{"formula": "Cmc21 Sr2Nb2O7(010)/Cmcm AgCuS(010)", "xc": "ML-r²SCAN+rVV10", "remark": "this method failed a lab check", "separation work [J/m²]": 0.41}